SbCaGa2 (Pmc21)
functional: ML-r²SCAN
C13: 27 GPa

Lu2In17 (R-3m)
functional: ML-r²SCAN
C13: 42 GPa

CeInAg (P-62m)
functional: ML-r²SCAN
C13: 56 GPa

Ti2FeGe3 (Cmcm)
functional: ML-r²SCAN
C13: 68 GPa

GaPt2S3 (P-3m1)
functional: ML-r²SCAN
C13: 40 GPa

Hf2CS2 (P-3m1)
functional: ML-r²SCAN
C13: 15 GPa

ZrYAg2Sb4 (P4mm)
functional: ML-r2SCAN+rVV10
C13: 59 GPa

MgU2Nb6Fe3Ir20 (P4/nmm)
functional: ML-r²SCAN
C13: 196 GPa